We used a machine-learned model to estimate what the named method would give for every value below; these are not calculations or measurements. Some random noise has been added.

Here the neutral complex binding energy for SiGe, ordered as zinc blende (the real alloy is random) containing a single Co atom replacing Ge and the Ba_Si substitutional defect as nearest neighbours is given by estimated HSE06 as 1.7 eV.
[estimated HSE06] The binding energy (drop in energy from two distant neutral defects to one neutral pair) for the nearest-neighbour pair of an interstitial Cu atom and As occupying one Si site in SiGe, ordered as zinc blende (the real alloy is random) is 0.4 eV.
Estimated binding energy for In on the Si sublattice and a single F atom replacing Si on neighbouring sites in Si (Fd-3m) (remark: all defects neutral) (estimated HSE06): 1.9 eV.
Modelling a vacancy with three Sb and one Si on neighbouring lattice sites in Ge with estimated HSE06, one finds that the cluster binding energy (isolated neutral vacancy and dopants minus the neutral cluster) is 4.39 eV.
Note that the estimated HSE06 capture energy (drop in energy on adding one neutral interstitial to the neutral cluster) for the defect in germanium made by adding an interstitial Pt atom to the B3V complex is 4.0 eV.
Within the estimated HSE06 approximation, the neutral-state binding energy for the first-neighbour pair formed by an interstitial S atom and S at an interstitial site in Ge takes the value 0.5 eV.
The entry for a defect pair in SiGe, ordered as zinc blende (the real alloy is random) with Mn at an interstitial site next to the H_i defect records the estimated HSE06 binding energy (neutral pair relative to its separate neutral parts, positive if bound) as 1.7 eV.
What does estimated HSE06 give for the sequential binding energy (energy with which the preformed neutral cluster holds one further neutral interstitial) of the complex formed when interstitial Pd joins a complex of one vacancy and two In on adjoining lattice sites in silicon? 2.30 eV.
